Properties predicted by machine learning (not first-principles results):

We ran ML-r2SCAN meta-GGA on CoSn2/InAs(110) and found that its interface energy is 0.62 J/m².
We ran ML-r2SCAN meta-GGA on Sr5Si3/β-Ga2O3(001) and found that its interface energy is -2.48 J/m².
When Ti2AlC/CdS(0001) is calculated with ML-r2SCAN meta-GGA, the interface energy is -1.66 J/m².
When ScAu/SiGe(001) is calculated with ML-r2SCAN meta-GGA, the interface energy is 0.27 J/m².
We ran ML-r2SCAN meta-GGA on RuGa/InAs(001) and found that its interface energy is 0.79 J/m².
We ran ML-r2SCAN meta-GGA on YCo5/BeTe(110) and found that its interface energy is 0.52 J/m².
When YIn/InP(001) is calculated with ML-r2SCAN meta-GGA, the interface energy is -0.90 J/m².
We ran ML-r2SCAN meta-GGA on Nb2Se3/Ge(111) and found that its interface energy is 0.75 J/m².
We ran ML-r2SCAN meta-GGA on Sc5Sn3 on Ge(001) and found that its interface energy is -0.35 J/m².
When Nb3Ge/GaN(10-10) is calculated with ML-r2SCAN meta-GGA, the interface energy is 1.14 J/m².
We ran ML-r2SCAN meta-GGA on Ti2N/Si(001) and found that its interface energy is 1.28 J/m².
We ran ML-r2SCAN meta-GGA on Zr3Cu4Si2/H-terminated diamond(111) and found that its interface energy is 0.79 J/m².